Estimates, from a fitted model

Columns: ML-estimated static dielectric constant; ML-estimated enthalpy of formation from the elements [eV per atom]
Cu<sub>0.96</sub>Co<sub>0.04</sub>CrO<sub>2.012</sub> is 9.3, -1.74
RbEu4TaO9 is 19.9, -3.29
Sr4Tl2Zn2HgO10 is 15.9, -1.95
CoHfO<sub>8</sub>Ta<sub>2</sub> is 25.0, -2.97
K2Co2Te3Se9 is 13.8, -0.43
SrZn3Ti4O12 is 148, -2.89
Ba<sub>3</sub>B<sub>10</sub>S<sub>17</sub>Br<sub>2</sub> [C2/c] is 8.8, -0.99
Sr<sub>2</sub>TbCrN<sub>4</sub>O<sub>15</sub> is 7.1, -1.50
LuGa2O4 is 11.8, -2.84
KTlLaTaS<sub>5</sub> is 23.9, -1.47
La<sub>0.14</sub>Ba<sub>1.86</sub>NiO<sub>4</sub> is 17.7, -2.26
LaNbOsO<sub>6</sub> is 25.3, -2.57
Ba2HoTa0.01Nb0.99Ce0.018O6.04 [Fm-3m] is 40.4, -3.44
Cs<sub>2</sub>Y<sub>2</sub>B<sub>2</sub>TeO<sub>10</sub> is 11.9, -2.72
KGeFeO<sub>4</sub> [I-4] is 8.0, -1.93
Sc<sub>6</sub>Co<sub>3</sub>WS<sub>14</sub> is 18.1, -1.54
K3TiF7 is 7.7, -3.35
Mn<sub>3</sub>ZnAg<sub>6</sub>O<sub>10</sub> [R-3] is 13.8, -1.12
Mg<sub>3</sub>SiAs<sub>2</sub>O<sub>10</sub> is 7.4, -2.51
Co<sub>2</sub>Te<sub>3</sub>S<sub>8</sub> is 13.7, -0.22
Sr<sub>3</sub>Ta<sub>2</sub>CoO<sub>9</sub> is 26.4, -3.08
La<sub>2</sub>Sn<sub>0.81</sub>Zr<sub>1.19</sub>O<sub>7</sub> is 22.6, -3.46
Sr<sub>2</sub>PrNbO<sub>6</sub> [C2/m] is 33.7, -3.34
PrCrS<sub>3</sub> is 20.9, -1.64